# Predictions of a model fitted to DFT for possibly hypothetical materials (not calculations)

According to ML-DFT-HSE06, a-Ga14As12Sb25Se49 (remark: a learned potential made the glass) has a predicted energy gap excluding band tails of 1.89 eV.
According to ML-DFT-HSE06, a-(MgO)0.54(SiO2)0.38(TiO2)0.08 (remark: a learned potential made the glass) has a predicted band gap including tail states of 4.70 eV.
According to ML-r2SCAN with HSE06 band edges, a C vacancy in Mg3CO (space group Pm-3m, no. 221) (under the most favorable growth conditions for the defect) (remark: further charges may be stable) has a midgap formation energy of 1.29 eV.
According to ML-r2SCAN with HSE06's shift, amorphous Hf51Sr29Al20 oxynitride with 20% N (remark: a learned potential made the glass; this method failed a lab check) has a predicted E_g (Tauc) of 4.07 eV.
According to ML-r2SCAN with HSE06's shift, a-Ga8Ge6Te73S13 (remark: a learned potential made the glass; this method failed a lab check) has a predicted E_g (Tauc) of 0.61 eV.
According to ML-DFT-r2SCAN, the Mo3Mn3Pt4(113) surface (space group Amm2, no. 38) has a γ_surf of 2.10 J/m^2.
According to ML-r2SCAN+rVV10 with HSE06 band edges, an O atom occupying a S lattice site in aluminum thiophosphate (space group P-42c, no. 112) (remark: further charges may be stable) has a charge-state transition level (0/-) referenced to the VBM of 3.23 eV.
According to ML-r2SCAN+rVV10 with HSE06 band edges, Nb(110) on V2O5(001) (shcherbinaite structure) has an n-type Schottky barrier height of 0.35 eV.
According to ML-HSE06 + spin-orbit coupling, AlAs0.8125Sb0.1875/In0.125Al0.0625Ga0.8125As0.5Sb0.5 on InP0.875Sb0.125(001) (remark: this method failed a lab check) has a conduction-band offset (In0.125Al0.0625Ga0.8125As0.5Sb0.5 minus AlAs0.8125Sb0.1875) of -0.22 eV.
At the ML-DFT-r2SCAN level, Ca6AgZn2 (space group Immm, no. 71) shows a plasma frequency ω_p of 2.61 eV.
According to ML-r2SCAN with HSE06 band edges, Zr on Hf's site in Er2HfS5 (space group Pnma) (remark: further charges may be stable; 4f levels left out) has a charge-state transition level (0/-) referenced to the VBM of 2.26 eV.
According to ML-DFT-HSE06, Si3NiPb2Se8 (space group C2/c) has a high-frequency dielectric constant of 7.77.
According to ML-HSE06 + spin-orbit coupling, the interface of In0.1875Ga0.8125As with In0.1875Ga0.8125P on AlP(110) (remark: this method failed a lab check) has a valence-band offset (In0.1875Ga0.8125As minus In0.1875Ga0.8125P) of 0.76 eV.
According to ML-DFT-r2SCAN, Mn2V2Sn2Ru3 (space group C2/c, no. 15) has an intrinsic resistivity at 300 K of 90 μΩ-cm.
According to ML-DFT-r2SCAN, the C10H8N2O5(101) surface (space group Ima2, no. 46) has an E_vac − E_VBM of 5.98 eV.
At the ML-r2SCAN and r2SCAN+rVV10 level, Rb2Pd3S4 (space group Cc, no. 9) shows a high-frequency dielectric constant of 6.43.